Task: estimate the ML-r2SCAN result for the (210) surface of SrSO4 [Pnma] (from the bulk band edges).
Answer: valence band maximum below the vacuum level 8.09 eV

Task: estimate the ML-HSE06 result for the (111) surface plane of tetragonal MnF<sub>2</sub> [P4<sub>2</sub>/mnm] (from the bulk band edges).
Answer: valence band maximum below the vacuum level 7.26 eV

Task: estimate the ML-HSE06 result for the (110) surface plane of orthorhombic AgRb<sub>2</sub>As [Cmcm] (from the bulk band edges).
Answer: valence band maximum below the vacuum level 2.47 eV

Task: estimate the ML-r2SCAN result for the (001) surface plane of tetragonal ErOI [P4/nmm] (from the bulk band edges) (remark: 4f levels left out).
Answer: valence band maximum below the vacuum level 6.52 eV

Task: estimate the ML-HSE06 result for the (111) surface of InSbS4 [P2/m] (from the bulk band edges).
Answer: valence band maximum below the vacuum level 6.60 eV

Task: estimate the ML-HSE06 result for the (001) surface of NiGa2O4 [Imma] (from the bulk band edges).
Answer: valence band maximum below the vacuum level 9.19 eV

Task: estimate the ML-HSE06 result for the (010) surface plane of triclinic MoCu<sub>2</sub>O<sub>4</sub> [P-1] (from the bulk band edges).
Answer: valence band maximum below the vacuum level 6.42 eV

Q: What does ML-r2SCAN give for the (110) surface plane of monoclinic CuSO<sub>4</sub> [C2/c] (from the bulk band edges)?
A: The valence band maximum below the vacuum level is 7.90 eV.

Task: estimate the ML-r2SCAN result for the (100) surface plane of orthorhombic Ga<sub>4</sub>H<sub>3</sub>Se<sub>4</sub>F [Fmm2] (from the bulk band edges).
Answer: valence band maximum below the vacuum level 6.53 eV

Q: What does ML-HSE06 give for the (110) surface plane of tetragonal Li<sub>4</sub>SrRa<sub>3</sub>N<sub>4</sub> [P-4m2] (from the bulk band edges)?
A: The valence band maximum below the vacuum level is 2.33 eV.

Q: What does ML-HSE06 give for the (11-20) surface of PrP3O9·3H2O [P-6] (from the bulk band edges) (remark: 4f levels left out)?
A: The valence band maximum below the vacuum level is 8.72 eV.

Task: estimate the ML-HSE06 result for the (150) surface of Mg6Nb2S2O17 [Cmc21] (from the bulk band edges).
Answer: valence band maximum below the vacuum level 8.30 eV

Q: What does ML-HSE06 give for the (10-1) surface plane of monoclinic K<sub>4</sub>Si<sub>9</sub>Ge<sub>3</sub>As<sub>4</sub>P<sub>2</sub>N<sub>6</sub> [P2<sub>1</sub>/c] (from the bulk band edges)?
A: The valence band maximum below the vacuum level is 3.93 eV.

Task: estimate the ML-HSE06 result for the (001) surface plane of monoclinic CdAs<sub>2</sub> [P2<sub>1</sub>/c] (from the bulk band edges).
Answer: valence band maximum below the vacuum level 4.72 eV

Q: What does ML-HSE06 give for the (011) surface plane of α-MnSO<sub>4</sub> (from the bulk band edges)?
A: The valence band maximum below the vacuum level is 8.30 eV.

Q: What does ML-r²SCAN+rVV10 give for the (0001) surface plane of β-ZrNCl (from the bulk band edges)?
A: The valence band maximum below the vacuum level is 6.81 eV.